Surrogate-model predictions

Calculations on the Co(100) (Fm-3m)/SmRh(110) (Pm-3m) interface with ML-predicted r2SCAN+rVV10 yield an ideal work of separation of 3.28 J m-2.